Output of a DFT surrogate for materials that may not exist (not first-principles results)

compound & space group & case & functional & remark & result \\
\hline
amorphous S85Sr11Y4 oxide & - & - & ML-r2SCAN meta-GGA & a learned potential made the glass & formation energy -2.19 eV/atom \\
rock-salt InTe(100)/tetragonal CuInS$_2$(110) contact & - & - & ML-r2SCAN+rVV10 with HSE06 band edges & this method failed a lab check & electron barrier 0.32 eV \\
Y3FePt2ZnAl2 & Cmmm & - & ML-r2SCAN meta-GGA & - & estimated band gap 0.00 eV \\
SiO$_2$ covered by crystalline Al & - & - & ML-r2SCAN meta-GGA & a learned potential made the glass; this method failed a lab check & effective work function 3.87 eV \\
Hf4ScN2 & Cmcm & (021) surface & ML-r2SCAN meta-GGA & - & surface energy 2.09 J/m2 \\
LiMg5CdInO8 & Immm & - & ML-r2SCAN meta-GGA & - & estimated band gap 3.00 eV \\
amorphous Hf$_{0.73}$Mg$_{0.27}$O$_{0.9}$N$_{0.55}$ & - & - & ML-r2SCAN+rVV10 & a learned potential made the glass & density 8.57 g/cm³ \\
amorphous Al$_2$O$_3$-SrO-SiO$_2$ (molar ratio 28.2:37.2:34.6) & - & - & an ML model of a learned potential & - & density 3.22 g/cm³ \\
CuAl2 on Cd2SeTe(001) & - & - & ML-r2SCAN meta-GGA & - & interface energy 0.67 J/m² \\
MgCN$_2$ & R$\bar{3}$m, #166 & copper substitutional on magnesium (Cu$_{\mathrm{Mg}}$) & ML-HSE06 hybrid DFT & further charges may be stable & transition level above valence band (+1/0) 0.17 eV \\
amorphous S$_{51}$Sb$_{25}$Se$_{24}$ & - & - & ML-r2SCAN+rVV10 & a learned potential made the glass & formation energy -0.06 eV/atom \\
K4Cd13Hg13Se28 & P-1 & - & ML-r2SCAN+rVV10 & - & estimated band gap 0.73 eV \\
Tl$_2$MnP$_2$S$_6$(102) surface & P2$_1$/c, #14 & from the bulk band edges & ML-HSE06 hybrid DFT & - & ionization potential 5.95 eV \\
Sr6Al2C3Br6N8 & C2/m & - & ML-r2SCAN meta-GGA & - & electron effective mass 0.54 m_e \\
interface of AlSb$_{0.4375}$As$_{0.5625}$ with Al$_{0.5625}$Ga$_{0.4375}$As$_{0.4375}$Sb$_{0.5625}$ (substrate: InP(001)) & - & - & ML-HSE06 + SOC & this method failed a lab check & electron barrier from the first layer into the second 0.22 eV \\
EuSnAsP & I2$_1$2$_1$2$_1$, #24 & arsenic-on-phosphorus antisite (As$_{\mathrm{P}}$), under the most favorable growth conditions for the defect & ML-r2SCAN+rVV10 with HSE06 band edges & further charges may be stable & formation energy with Fermi level in mid gap 0.02 eV \\